Output of a DFT surrogate for real and hypothetical materials:

lithium orthoniobate (Pbcm, No. 57), Li diffusion via vacancies, ion charge: 1, path: the easiest | ML-r²SCAN on a learned potential's paths | migration barrier 0.47 eV
NaRa2ClO6 (Fm-3m, No. 225) | ML-r2SCAN | mean electron mass 0.54 electron masses
SrF2(110) covered by Cd(0001) | ML-r²SCAN+rVV10 (remark: this method failed a lab check) | work of separation 0.40 J/m²
Co15Ni49Pt15Rh (Pmmn) | ML-r2SCAN | energy of formation -0.05 eV per atom